Surrogate-model predictions

Crystal & Symmetry & System & Method & Remark & Result \\
\hline
α-quartz SiO2 & - & Li in place of one Si atom paired with a F_i interstitial & surrogate HSE06 & shallow levels aren't counted & E(+2/+1) − E_VBM 0.5 eV \\
hexagonal La2O3 & P-3m1 & Si on La's site next to Te on O's site & estimated HSE06 & shallow levels aren't counted & transition level above valence band (+7/+5) 0.72 eV \\
ZnS & F-43m & diffusing Co interstitials in the +1 charge state, zinc-blende & surrogate r2SCAN & - & rate-limiting migration barrier 0.53 eV \\
rhombohedral LaAlO3 & - & Y on Al's site next to interstitial Li & surrogate HSE06 & shallow levels aren't counted & energy of the +2/+1 transition above the valence band top 0.21 eV \\
Hf0.5Zr0.5O2 in hafnia's polar orthorhombic form, with Hf and Zr in alternate (001) planes & - & Cd on Hf's site next to interstitial Cu & ML-predicted HSE06 & - & binding energy (positive if they attract) (Cd_Hf(-1) + Cu_i(+2) → Cd_Hf–Cu_i(+1)) 1.15 eV \\
anatase TiO2 & - & As on O's site next to interstitial H & ML-predicted HSE06 & - & pair binding energy (As_O(-1) + H_i(+1) → As_O–H_i(0)) 0.35 eV \\
wurtzite GaN & P63mc & Na interstitial and N at an interstitial site on neighbouring sites & surrogate HSE06 & shallow levels aren't counted & transition level above valence band (+2/+1) 1.18 eV \\
w-AlN & - & Sn on the Al sublattice adjacent to Zr at a site normally held by Al & surrogate HSE06 & shallow levels aren't counted & position of the +2/0 level above the VBM 3.65 eV \\